## amorphous Lu66Sn22Ga12 oxide
ML-r2SCAN+rVV10 results
remark: a learned potential made the glass
average distance between bonded atoms: 2.163 Å

## a-Co-Zr-Mo (25 at.% Zr and 7 at.% Mo, balance Co)
ML-DFT-r2SCAN results
remark: a learned potential made the glass
average distance between bonded atoms: 2.708 Å

## melt-quenched amorphous Sn-Ga-Al-O (cation ratio Sn:Ga:Al = 83:9:8)
ML-r2SCAN+rVV10 results
remark: a learned potential made the glass
average distance between bonded atoms: 2.041 Å

## melt-quenched amorphous Sb-Ge-As (19 at.% Ge and 18 at.% As, balance Sb)
ML-r2SCAN+rVV10 results
remark: a learned potential made the glass
average distance between bonded atoms: 2.758 Å

## amorphous Sb11S89
ML-r2SCAN+rVV10 results
remark: a learned potential made the glass
average distance between bonded atoms: 2.206 Å

## amorphous Al85Ba15 oxide
ML-r2SCAN+rVV10 results
remark: a learned potential made the glass
average distance between bonded atoms: 2.047 Å

## melt-quenched amorphous tin gallium silicon oxide (Sn0.6Ga0.32Si0.08O1.84)
ML-r2SCAN+rVV10 results
remark: a learned potential made the glass
average distance between bonded atoms: 1.994 Å

## melt-quenched amorphous Os-H (2 at.% H, balance Os, ρ = 3.182 g/cm³)
ML-r2SCAN+rVV10 results
remark: a learned potential made the glass
average distance between bonded atoms: 2.168 Å

## a-Co-Fe-Zr-B (24 at.% Fe, 20 at.% Zr and 12 at.% B, balance Co)
ML-DFT-r2SCAN results
remark: a learned potential made the glass
average distance between bonded atoms: 2.610 Å

## melt-quenched amorphous As-Sb-Se-Te (21 at.% Sb, 20 at.% Se and 16 at.% Te, balance As)
ML-r2SCAN+rVV10 results
remark: a learned potential made the glass
average distance between bonded atoms: 2.621 Å

## melt-quenched amorphous Ga-N (39 at.% N, balance Ga, ρ = 2.327 g/cm³)
ML-r2SCAN+rVV10 results
remark: a learned potential made the glass
average distance between bonded atoms: 2.047 Å

## amorphous Ge34Al16Sb15Te35
ML-r2SCAN+rVV10 results
remark: a learned potential made the glass
average distance between bonded atoms: 2.626 Å

## amorphous Fe88Si6Zr6
ML-DFT-r2SCAN results
remark: a learned potential made the glass
average distance between bonded atoms: 2.623 Å

## amorphous Al75Ti17Mg8 oxide
ML-r2SCAN+rVV10 results
remark: a learned potential made the glass
average distance between bonded atoms: 1.852 Å

## a-W-B-La (21 at.% B and 14 at.% La, balance W)
ML-DFT-r2SCAN results
remark: a learned potential made the glass
average distance between bonded atoms: 2.866 Å

## amorphous Si58Ca27Al15 oxide
ML-r2SCAN+rVV10 results
remark: a learned potential made the glass
average distance between bonded atoms: 1.924 Å

## melt-quenched amorphous Te-Se-As (28 at.% Se and 23 at.% As, balance Te)
ML-r2SCAN+rVV10 results
remark: a learned potential made the glass
average distance between bonded atoms: 2.618 Å

## melt-quenched amorphous Si-Ti-O (cation ratio Si:Ti = 54:46)
ML-r2SCAN+rVV10 results
remark: a learned potential made the glass
average distance between bonded atoms: 1.746 Å

## melt-quenched amorphous SiLaZrAlON (23.2 at.% Si, 7.3 at.% La, 6.2 at.% Zr, 1.9 at.% Al, 38.6 at.% O and 22.7 at.% N)
ML-r2SCAN+rVV10 results
remark: a learned potential made the glass
average distance between bonded atoms: 2.026 Å

## melt-quenched amorphous Te-Se-Ge (17 at.% Se and 5 at.% Ge, balance Te)
ML-r2SCAN+rVV10 results
remark: a learned potential made the glass
average distance between bonded atoms: 2.736 Å

## a-Fe-Si-P (19 at.% Si and 13 at.% P, balance Fe)
ML-DFT-r2SCAN results
remark: a learned potential made the glass
average distance between bonded atoms: 2.546 Å

## a-Fe-B-C (26 at.% B and 8 at.% C, balance Fe)
ML-DFT-r2SCAN results
remark: a learned potential made the glass
average distance between bonded atoms: 2.382 Å

## melt-quenched amorphous Te-Ge-Sb (30 at.% Ge and 23 at.% Sb, balance Te)
ML-r2SCAN+rVV10 results
remark: a learned potential made the glass
average distance between bonded atoms: 2.774 Å

## a-Ta-B-Si (30 at.% B and 6 at.% Si, balance Ta)
ML-DFT-r2SCAN results
remark: a learned potential made the glass
average distance between bonded atoms: 2.724 Å